Estimates for ideal, clean interfaces

{"formula": "cubic RuAl (100)/face-centered cubic Au (100) interface", "xc": "ML-predicted r2SCAN+rVV10", "W_sep [J m-2]": 4.15}
{"formula": "Fddd TiSi2(001) on Cmc21 Si2N2O(110)", "xc": "ML-predicted r2SCAN+rVV10", "remark": "this method failed a lab check: work of separation", "W_sep [J m-2]": 2.06}
{"formula": "cubic YB6 (110)/monoclinic HfS3 (001) interface", "xc": "ML-predicted r2SCAN+rVV10", "remark": "this method failed a lab check: work of separation", "W_sep [J m-2]": 1.1}
{"formula": "cubic YIr2 (100)/B2 HoHg (100) interface", "xc": "ML-predicted r2SCAN+rVV10", "W_sep [J m-2]": 3.91}
{"formula": "Zr (0001) coating on Mo-terminated A15-structured Mo3Si (001)", "xc": "ML-predicted r2SCAN+rVV10", "remark": "this method has passed no lab check, and failed one on pairs that react", "W_sep [J m-2]": 4.1}
{"formula": "P63/mmc Ru(0001) on Immm CsS(010)", "xc": "ML-predicted r2SCAN+rVV10", "remark": "this method failed a lab check: work of separation", "W_sep [J m-2]": 1.28}
{"formula": "orthorhombic HfSi2 (010)/trigonal Sc2C (01-11) interface", "xc": "ML-predicted r2SCAN+rVV10", "W_sep [J m-2]": 2.78}
{"formula": "P63/mmc Tb(0001) on P63/mcm Ti5Si3(0001)", "xc": "ML-predicted r2SCAN+rVV10", "W_sep [J m-2]": 2.92}
{"formula": "orthorhombic BiTi8O7 (010)/tetragonal LaCuOSe (102) interface", "xc": "ML-predicted r2SCAN+rVV10", "remark": "this method failed a lab check: work of separation", "W_sep [J m-2]": 1.09}
{"formula": "hexagonal Ti (10-11)/marcasite-type OsSb2 (010) interface", "xc": "ML-predicted r2SCAN+rVV10", "remark": "this method failed a lab check: work of separation", "W_sep [J m-2]": 3.38}
{"formula": "orthorhombic CaH2 (001)/rhombohedral RbTmO2 (0001) interface", "xc": "ML-predicted r2SCAN+rVV10", "W_sep [J m-2]": 0.3}
{"formula": "cubic HfC (100)/MgCu2-type YNi2 (111) interface", "xc": "ML-predicted r2SCAN+rVV10", "W_sep [J m-2]": 2.54}